Properties predicted by machine learning for known or invented materials (not calculations).

compound, symmetry, system, functional, remark, result
RhCu2Al7, P4/mnc, -, ML-r²SCAN, -, bulk modulus 123 GPa
Sb(0001)/1L SnO, -, -, ML-r2SCAN+rVV10, -, work per unit area to rigidly separate the interface 0.2 J/m²
tetragonal HfO2(100)/tetragonal Ba2HfS4(001) stack, -, -, ML-r2SCAN+rVV10 with HSE06 band edges, -, VBO (HfO2 relative to Ba2HfS4) -1.6 eV
FeIr2Al8 intermetallic, #71, -, ML-GGA-PBEsol, -, electrical resistivity at 300 K 31 μΩ-cm
Nb8Zn intermetallic, #139, (210) face, ML-r²SCAN, -, E_vac − EF 3.9 eV
lithium silver antimonide (Li7Ag2Sb3), #9, -, ML-r²SCAN, -, bulk modulus 40 GPa
CoSc2V3(PO4)6, P1, -, ML-HSE06, -, predicted energy gap 2.2 eV
Co2Ni5In intermetallic, #139, -, ML-r²SCAN, -, Drude plasma frequency 4.9 eV
film of tetragonal AgInSe2(110) on rhombohedral KLuS2(0001), -, -, ML-r2SCAN+rVV10, this method failed a lab check, work of separation 0.3 J/m²
gallium platinum hydride (Ga4Pt9H27), #164, -, ML-r²SCAN, -, enthalpy of formation -0.1 eV atom⁻¹
"junction between Cd0.5625Zn0.4375Se and In0.3125Al0.6875As0.9375P0.0625, coherently strained to (001)-oriented Zn0.5Cd0.5Se", -, -, ML-HSE06 + SOC, this method failed a lab check, CBO (In0.3125Al0.6875As0.9375P0.0625 relative to Zn0.4375Cd0.5625Se) 0.7 eV
ZnO(0001)–Ti2AlN interface, -, -, ML-r2SCAN with HSE06 band edges, this method failed a lab check, φBn -0.6 eV
Sb2Pd2O7, #227, "Sb vacancy (Va_Sb) diffusion, ion charge: 3, path: the easiest", ML-HSE06 on a learned potential's paths, -, migration energy barrier 2.4 eV
calcium aluminum carbide (CaAl2C2), #194, -, "ML-r2SCAN, quasi-harmonic to first order", -, mean linear thermal expansion coefficient at room temperature from r2SCAN 8 ×10⁻⁶ K⁻¹
amorphous Ca49Ni20B19Zr12, -, -, ML-r²SCAN, a learned potential made the glass, density 2.8 g/cm^3
Fr2As2S6, #71, -, ML-r2SCAN+rVV10, -, predicted energy gap 1.7 eV
ruthenium tin germanide (Ru2SnGe), #38, -, ML-r²SCAN, -, bulk modulus 182 GPa
magnesium beryllium telluride (MgBe4Te5), #82, (210) face, ML-r2SCAN+rVV10, -, ionization potential (IP) 5.7 eV
InAlP2(001)–Ti5Ge3 interface, -, -, ML-r2SCAN with HSE06 band edges, this method failed a lab check, φBn 1.1 eV
amorphous B67Mg33 oxide, -, -, ML-r2SCAN+rVV10, a learned potential made the glass, Young's modulus 67 GPa
Sr0.39Si0.38Al0.19Ti0.04OxNy glass (N/(N+O) = 0.3), -, -, an ML model of a learned potential, -, density 3.6 g/cm^3
"junction between In0.3125Ga0.6875As0.8125Sb0.1875 and Cd0.625Zn0.375Se, coherently strained to (110)-oriented InP", -, -, ML-HSE06 + SOC, this method failed a lab check, VBO (In0.3125Ga0.6875As0.8125Sb0.1875 relative to Zn0.375Cd0.625Se) 1.1 eV
rubidium nitride (RbN), #166, -, ML-r²SCAN, -, enthalpy of formation -0.1 eV atom⁻¹
Ge72Se10Si18 glass, -, -, ML-r2SCAN+rVV10, a learned potential made the glass, Young's modulus 77 GPa
fluorite-structured CeO2(111) with a Bi(0001) overlayer, -, -, ML-r2SCAN+rVV10 with HSE06 band edges, -, φBn 0.9 eV
Si0.84Mg0.13Y0.03O1.855 glass, -, -, ML-r²SCAN, a learned potential made the glass, formation energy -2.9 eV atom⁻¹
W, Pm-3n, dilute Ru solute, ML-r²SCAN, -, solution energy relative to the elemental solute 0.1 eV
MnFeRu2 intermetallic, #25, (112) face, ML-r²SCAN, -, E_vac − EF 4.7 eV
Zr0.49Bi0.26Te0.25O1.87 glass, -, -, ML-r2SCAN+rVV10, a learned potential made the glass, density 6.1 g/cm^3
lanthanum lithium oxide (LaLiO2), #15, (010) face, ML-r²SCAN, -, ionization potential (IP) 4.2 eV
Si5Bi4Ge2Te13, #2, -, ML-r2SCAN+rVV10, -, predicted energy gap 0.8 eV
copper containing dissolved sulfur at 700 kelvin, -, -, ML-r²SCAN, -, ΔG_seg (bulk → GB) -1.0 eV